ML estimates for materials that may not exist (not first-principles results):

| formula | theory | remark | reversible work of separation per unit interface area [J/m2] |
|---|---|---|---|
| bilayer of As₂S₃ | ML-r2SCAN+rVV10 | this method failed a lab check | 0.261 |
| bilayer InSiTe | ML-r2SCAN+rVV10 | this method failed a lab check | 0.258 |
| bilayer of MnNbS₄ | ML-r2SCAN+rVV10 | this method failed a lab check | 0.343 |
| BL MgCl₂ (SG #164) | ML-r2SCAN+rVV10 | this method failed a lab check | 0.168 |
| bilayer of AuAgBr₄ | ML-r2SCAN+rVV10 | this method failed a lab check | 0.246 |
| bilayer of ZrTeSe | ML-r2SCAN+rVV10 | this method failed a lab check | 0.295 |
| bilayer of Ni₃Cu₂O₄Br₂ | ML-r2SCAN+rVV10 | this method failed a lab check | 0.301 |
| bilayer of TiOBr | ML-r2SCAN+rVV10 | this method failed a lab check | 0.232 |
| bilayer of Nb₃RhSe₈ | ML-r2SCAN+rVV10 | this method failed a lab check | 0.356 |
| bilayer RhNi2Se4 | ML-r2SCAN+rVV10 | this method failed a lab check | 0.577 |
| bilayer of InI₃ | ML-r2SCAN+rVV10 | this method failed a lab check | 0.185 |
| bilayer CrS2 | ML-r2SCAN+rVV10 | this method failed a lab check | 0.387 |